ML-r2SCAN+rVV10 predicts that Fm-3m PbTe(100) on P21/c MoO2(10-1) (remark: this method failed a lab check) has a work of separation of 0.5 J/m².
ML-r2SCAN+rVV10 with HSE06 band edges predicts that the Ba₃W₂O₉ (112̄3)/RbNdO₂ (101̄4) heterojunction (remark: 4f levels left out) has a valence offset (film less substrate) of -1.6 eV.
ML-r2SCAN+rVV10 predicts that a-HfLaOxNy (Hf:La = 67:33, O:N = 94:6) (remark: a learned potential made the glass) has a Young's modulus of 117 GPa.
ML-r2SCAN+rVV10 gives the (131) face of ThTe₂ (thorium ditelluride) (space group Cmcm) a work function of 4.4 eV.